Estimates, from a fitted model

For each compound: ML-estimated work function [eV]; ML-estimated temperature of fusion [K]; ML-estimated heat of formation [eV atom⁻¹]; ML-estimated Young's modulus [GPa]
Pd0.8Ni0.2 = 5.1, 1600, -0.03, 159
EuGa8 = 3.9, 770, -0.31, 79
AlS9Sn2Ti2Y = 5.2, 1200, -1.31, 66
NiO6 = 6.4, 460, -0.23, 51
LuNi0.9Co0.1Sb = 3.9, 1700, -0.89, 151
F6Rb2Te = 4.9, 790, -2.57, 25.4
AsCoV = 4.4, 1500, -0.46, 218
CPt = 5.4, 1500, 0.29, 215